ML-r2SCAN meta-GGA predicts that ScMg14In in P4/mmm has an intensity reflection coefficient at 633 nm of 83.3 %.

ML-r2SCAN meta-GGA predicts that CdY5Te2Se2 in Pnma has an intensity reflection coefficient at 633 nm of 44.3 %.

ML-r2SCAN meta-GGA gives Y8IrNb2 in C2/m an intensity reflection coefficient at 633 nm of 54.2 %.

ML-r2SCAN meta-GGA predicts that Mg4La2YBa in R-3m has an intensity reflection coefficient at 633 nm of 55.5 %.

ML-r2SCAN meta-GGA gives Cu5SiBPt7 in Imm2 an intensity reflection coefficient at 633 nm of 58.7 %.

ML-r2SCAN meta-GGA predicts that La8OCu2 in C2/m has an intensity reflection coefficient at 633 nm of 67.2 %.

ML-r2SCAN meta-GGA gives Ga6AuMg2 in C2/m an intensity reflection coefficient at 633 nm of 76.6 %.

ML-r2SCAN meta-GGA predicts that Tl2Hg2Ba in P42/mnm has an intensity reflection coefficient at 633 nm of 64.2 %.

ML-r2SCAN meta-GGA predicts that Ga2Fe15Sn3Ge2Pb3 in Cmce has an intensity reflection coefficient at 633 nm of 56.6 %.

ML-r2SCAN meta-GGA predicts that PtIr2Sc6 in Immm has an intensity reflection coefficient at 633 nm of 54.4 %.

ML-r2SCAN meta-GGA predicts that Mn2PdY6Se3 in C2/m has an intensity reflection coefficient at 633 nm of 40.5 %.

ML-r2SCAN meta-GGA gives Ge3GaN in Pm-3m an intensity reflection coefficient at 633 nm of 53.7 %.